{"formula": "Sn4Hf3AuBa2", "sg": "P-4m2", "xc": "ML-DFT-r2SCAN", "plasma frequency ωp [eV]": 2.36}
{"formula": "ScAlTeO6", "sg": "P-31c", "case": "C on Te's site", "xc": "ML-DFT-HSE06", "remark": "further charges may be stable", "acceptor level (−/0) above Ev [eV]": 1.87}
{"formula": "amorphous P2O5 on Ge", "xc": "ML-r2SCAN with hybrid band edges", "remark": "a learned potential made the glass; this method failed a lab check", "CBO (P2O5 relative to Ge) [eV]": 4.52}
{"formula": "Nb2Se3 contact to InP (001)", "xc": "ML-DFT-r2SCAN", "interfacial energy [J/m2]": 0.72}
{"formula": "Cu4Hf3", "sg": "I4/mmm", "xc": "ML-DFT-r2SCAN", "ΔHf [eV/atom]": -0.14}
{"formula": "SnSr3OSe4", "sg": "Cmc21", "xc": "ML-DFT-r2SCAN", "CBM effective mass [mₑ]": 0.34}
{"formula": "amorphous 75.9SiO2–17.1WO3–7P2O5 (mol%)", "xc": "ML-r2SCAN+rVV10", "remark": "a learned potential made the glass", "mass per unit volume [g/cm³]": 2.96}
{"formula": "AlTlSi5Hg2O12", "sg": "R32", "xc": "ML-DFT-r2SCAN", "ΔHf [eV/atom]": -2.54}
{"formula": "TiSb contact to CdS (000-1)", "xc": "ML-r2SCAN with HSE06 band edges", "remark": "this method failed a lab check", "n-type Schottky barrier height [eV]": 0.18}
{"formula": "Rh2BaO4", "sg": "Fd-3m", "case": "(2 1 0) face", "xc": "ML-r2SCAN+D4", "ionization potential (IP) [eV]": 3.30}
{"formula": "Ir (001)/CaTiO3 (100) (orthorhombic perovskite type) interface", "xc": "ML-r2SCAN+rVV10 with HSE06 band edges", "n-type Schottky barrier height [eV]": 0.52}
{"formula": "KCl (100) grown on BeSiN2 (010)", "xc": "ML-r2SCAN+rVV10", "remark": "this method failed a lab check", "work of separation per unit area [J/m2]": 0.55}